# Output of a DFT surrogate for real and hypothetical materials (not first-principles results)

## C8H20N22O6 (No. 2)
ML-r2SCAN+rVV10 results
volume: 8.82 Å³/atom